Predictions of a model fitted to DFT for real and hypothetical materials (not simulated directly)

Compound; Symmetry; System; Functional; Remark; Result
amorphous 90ZnO·10TeO2; -; -; ML-r2SCAN; a learned potential made the glass; static dielectric constant 13
Ca3 O4 P1; No. 215; neutral vacant oxygen site, at the O-rich extreme; ML-r2SCAN+rVV10; -; formation energy 5.1 eV
P; No. 64; nitrogen substitutional, Δμ at the growth limit of lowest defect ΔHf; ML-r2SCAN+rVV10 with HSE06 band edges; further charges may be stable; formation energy with Fermi level in mid gap 1.7 eV
Cl3 Na1 Pb1(041) surface; No. 63; -; ML-r2SCAN+rVV10; -; ionization potential 7.0 eV